MgLiP (P63/mmc, No. 194) | ML-r2SCAN and r2SCAN+rVV10 | static permittivity: 17